ML estimates for materials that may not exist

When F on S's site in WMoS4 (Cmm2) is calculated with ML-r2SCAN+rVV10 with HSE06 band edges (remark: further charges may be stable), the acceptor level (0/-1) above Ev is 1.4 eV.